Neither calculated nor measured, every value below is a machine-learned model's estimate of what the named method would find. Some random noise has been added.

We consider Ge-site Ca complexed with a Ge-site vacancy in zinc-blende SiGe (alloy with ordered site occupancy), for which the ML-estimated HSE06 binding energy (positive if they attract) (between neutral defects) is 3.2 eV.
What does ML-estimated HSE06 give for the trap binding energy (last interstitial only, all species neutral, positive if trapped) of a single Hf interstitial attached to a cluster of one Be substituted next to a vacancy in diamond cubic Si (Fd-3m)? about 3.7 eV.
Within the ML-estimated HSE06 approximation, the binding energy (neutral defects, > 0 is attractive) for the Cl_{Si}–Pd_{Si} pair in Si-I takes the value 2.49 eV.
The ML-estimated HSE06 prediction for the interstitial trapping energy (energy before capture minus energy after, neutral charge states throughout) of the Cr_i defect added to a cluster of one Sb substituted next to a vacancy in diamond cubic Si (Fd-3m) is 2.5 eV.
In the case of the complex formed by a carbon atom occupying a silicon lattice site and interstitial vanadium in zinc blende Si0.5Ge0.5 (chemically ordered alloy), the E_bind (isolated defects minus complex) for neutral pair from neutral constituents from ML-estimated HSE06 is 0.8 eV.
Result for the S–S complex (S_i–S_i) in diamond-cubic Ge, ML-estimated HSE06 level, binding energy of the complex (neutral defects, energy cost of separating the pair): 0.74 eV.
Turning to Ru on Si's site next to interstitial N in zinc-blende SiGe (F-43m, an ordered alloy), the ML-estimated HSE06 binding energy (positive if they attract) (between neutral defects) amounts to 1.23 eV.
For the pair binding energy (positive means attraction) for neutral pair from neutral constituents of a substitutional H dopant paired with the Fe interstitial in α-germanium, ML-estimated HSE06 yields about 2.8 eV.
This section concerns the Ag_i defect bound to a vacant site bordered by one Te in substitutional positions in Si-I (remark: all defects neutral), whose interstitial trapping energy in ML-estimated HSE06 is about 4.09 eV.
Applied to the vacancy–Ru complex (V$_{\mathrm{Si}}$–Ru$_{\mathrm{i}}$) in zinc-blende Si$_{0.5}$Ge$_{0.5}$ (No. 216, long-range-ordered alloy), ML-estimated HSE06 gives the association energy (neutral pair from neutral constituents, energy released on pairing) as 3.12 eV.
